Formula, Space group, Theory, Result
Ga14IrMn4Pt, P-4m2, ML-r2SCAN, free-carrier plasma frequency 2.81 eV
Zr5TaC6, P-3m1, ML-r2SCAN, free-carrier plasma frequency 4.13 eV
Sc6Co5Sn, Immm, ML-r2SCAN, free-carrier plasma frequency 3.28 eV
Bi2K6Sb, C2/m, ML-r²SCAN+rVV10, free-carrier plasma frequency 1.18 eV
RbZr12Fe3Ni7As9, R-3m, ML-r2SCAN, free-carrier plasma frequency 1.69 eV
Fe3Ni3O8, Imma, ML-r²SCAN+U, free-carrier plasma frequency 1.32 eV
Co3In2La, P6/mmm, ML-r2SCAN, free-carrier plasma frequency 2.47 eV
Hg2Li8Sn, R-3m, ML-r2SCAN, free-carrier plasma frequency 4.51 eV
CaPdAlSi2, I-4m2, ML-r2SCAN, free-carrier plasma frequency 4.32 eV
Ta3AlC2, P63/mmc, ML-r2SCAN, free-carrier plasma frequency 1.67 eV
Ta2CGa, Cm, ML-r2SCAN, free-carrier plasma frequency 4.44 eV
Ir5Zr3, Cmmm, ML-r2SCAN, free-carrier plasma frequency 3.98 eV
BaGeMg3, P2_1/m, ML-r2SCAN, free-carrier plasma frequency 2.62 eV
CuSc7S6, R-3, ML-r2SCAN, free-carrier plasma frequency 2.92 eV
Sr4AgSn, C2/c, ML-r2SCAN, free-carrier plasma frequency 1.93 eV
MgRhSn, F-43m, ML-r2SCAN, free-carrier plasma frequency 6.75 eV
Al9La12RhTa5, P6_3, ML-r2SCAN, free-carrier plasma frequency 1.48 eV
CCa2IrPt, P4/mmm, ML-r²SCAN+rVV10, free-carrier plasma frequency 4.83 eV
Al4Au3La2Zn, P-4m2, ML-r2SCAN, free-carrier plasma frequency 4.76 eV
Ti2RuPd, Pm, ML-r2SCAN, free-carrier plasma frequency 3.36 eV
ScSnSr, Pnma, ML-r2SCAN, free-carrier plasma frequency 1.15 eV
AsFePd2Ti8, P-1, ML-r2SCAN, free-carrier plasma frequency 2.00 eV
SrAuGa, P-6m2, ML-r2SCAN, free-carrier plasma frequency 5.41 eV
Au2Ca8Rh3, Cmmm, ML-r2SCAN, free-carrier plasma frequency 2.52 eV
Ca5Ga7Rh12, R-3m, ML-r2SCAN, free-carrier plasma frequency 3.14 eV
FeNi2Sr6, R-3m, ML-r2SCAN, free-carrier plasma frequency 1.98 eV
Bi2FePd10, P-3m1, ML-r2SCAN, free-carrier plasma frequency 2.84 eV
Ge4La2Ni3S, P-4m2, ML-r2SCAN, free-carrier plasma frequency 3.79 eV
OTe2, P6_3/mmc, "ML-r²SCAN, from the Fermi surface", direction-averaged plasma frequency 2.38 eV
Ca3Ge2In3W, P-62m, ML-r2SCAN, free-carrier plasma frequency 2.24 eV
Al6Cu2InRuTh2, Immm, ML-r2SCAN, free-carrier plasma frequency 3.22 eV
In5Mg4Pb, P6_3/mmc, ML-r2SCAN, free-carrier plasma frequency 6.47 eV